Machine-learning estimates, not calculations

compound  method  remark  work of separation [J/m²]
cubic LaRu₂ (111) on top of hexagonal AlN (0001)A  surrogate r2SCAN+rVV10  this method failed a lab check: work of separation  3.42
TiO₂ (001) (brookite structure) covered by Pb (111)  surrogate r2SCAN+rVV10  this method failed a lab check: a work of adhesion's change between two substrates  0.45
Fm-3m ErSb(100) on Ibam Na3AgO2(110)  surrogate r2SCAN+rVV10  this method failed a lab check: work of separation  1.04
bcc Mo (110) on top of trigonal Ti₆O (0001)  surrogate r2SCAN+rVV10  -  5.58
hexagonal VB₂ (101̄1) on top of orthorhombic GeS (100)  surrogate r2SCAN+rVV10  this method failed a lab check: work of separation  0.82
β-TeO₃ (101̄1) on top of cubic SrTe (100)  surrogate r2SCAN+rVV10  -  1.64
tetragonal Nb₃Si (100) on top of hexagonal Ru (101̄1)  surrogate r2SCAN+rVV10  -  5.11
cubic LaCd (100) on top of rhombohedral KYS₂ (101̄4)  surrogate r2SCAN+rVV10  this method failed a lab check: work of separation  0.86
orthorhombic FeP₂ (010) on top of tetragonal MgF₂ (110)  surrogate r2SCAN+rVV10  -  0.33
P63/mmc Ti(0001) on P-6m2 MoC(11-20)  surrogate r2SCAN+rVV10  -  6.08
monoclinic Pt₃Si (111̄) on top of trigonal La₂O₂S (0001)  surrogate r2SCAN+rVV10  this method failed a lab check: work of separation  1.28
bcc Na (110) on top of cubic BaSnO₃ (110)  surrogate r2SCAN+rVV10  this method failed a lab check: work of separation  1.5